formula; symmetry; system; theory; remark; result
ZnGaBTe2Se2; P1; -; ML-r2SCAN and r2SCAN+rVV10; -; total (electronic + ionic) dielectric constant 10.6
YCo5; P6/mmm; -; ML-r²SCAN; -; free-carrier plasma frequency 4.53 eV
Pmmn TaNi3(001) on top of Pca21 HfO2(100); -; -; ML-r2SCAN+rVV10 with HSE06 band edges; this method failed a lab check; barrier height ΦBn 1.89 eV
Ta2Pd3S8; Pbam; point defect v_Pd; ML-r2SCAN with HSE06 band edges; further charges may be stable; (+1/0) donor level above the valence band 0.53 eV
In0.25Al0.1875Ga0.5625As–In0.125Al0.5625Ga0.3125As0.625P0.375 heterointerface, strained to GaAs0.9375Sb0.0625 (001); -; -; ML-HSE06 with spin–orbit coupling; this method failed a lab check; CBO (second layer − the first layer) 0.26 eV
(14-50) KTl6In7S14 surface; R-3; from the bulk band edges; ML-r²SCAN; -; valence band maximum below the vacuum level 5.02 eV
Cs4CI3; R-3m; point defect I_i; ML-HSE; further charges may be stable; acceptor ionization energy (0/-1) 1.45 eV
O6H5N5; Cc; -; ML-r2SCAN+rVV10; -; elastic shear modulus 8.9 GPa